Estimates, from a fitted model

For each compound: ML-estimated energy of formation [eV/at.]; ML-estimated highest optical phonon frequency [cm⁻¹]; ML-estimated thermal conductivity k [W/(m K)]; ML-estimated Debye temperature [K]; ML-estimated shear modulus [gigapascals]
LiBrO₄ | -0.41, 932, 2.6, 303, 16
RbN₁₀ (rubidium nitride) | 0.37, 2229, 1.7, 225, 7.7
O₁₉Tb₂Tl₄W₆ | -2.2, 827, 2.1, 311, 57
niobium dinitride (NbN₂) | -0.73, 841, 31, 710, 200
osmium(IV) chloride (OsCl₄) | -0.57, 446, 2.6, 147, 8
Ga₀.₉₉Al₀.₀₁F₃ (gallium aluminum fluoride) | -3.0, 667, 8, 450, 46
Sb₃As₅ (Imm2) | -0.05, 214, 5.1, 241, 28
Ga₄C₃ (gallium carbide) | 0.16, 746, 10, 522, 90
TeBr2 | -0.32, 221, 1.0, 125, 7.5
Rb3AgS2 (P212121) | -1.1, 272, 0.9, 150, 7.3
H2MoO4 (Pbca) | -1.5, 2477, 2.4, 306, 15
Tm2H2SO5 | -2.5, 2363, 1.9, 364, 39
ZrP₀.₉₁₆₃Si₀.₀₁₈₇ | -1.5, 358, 19, 445, 79
Dy₃YS₆ (dysprosium yttrium sulfide) | -2.4, 344, 1.6, 291, 37
Co₃Ge₁₀Ni₆ | -0.28, 301, 23, 367, 67
NaICl₂O₂ | -0.9, 669, 0.72, 188, 9
Na₂W₃Mo₃O₁₆ (sodium tungsten molybdenum oxide) | -2.2, 934, 3.6, 388, 55
Co₂Pt₇O₁₆ (cobalt platinum oxide) | -0.71, 673, 11, 341, 67
HfGe₀.₄₆Zn₂.₅₄ | -0.40, 243, 16, 313, 64
Ni4Sn3F20 | -2.5, 624, 3.9, 353, 31
fergusonite praseodymium orthoniobate | -3.4, 806, 2.8, 394, 51
K₃FeF₆ (potassium iron fluoride) (P2₁/c) | -2.9, 520, 2.1, 325, 17
Os2Pt3 | 0.05, 204, 55, 331, 140
selenium(VI) fluoride (SeF₆) | -1.6, 836, 1.5, 152, 4.3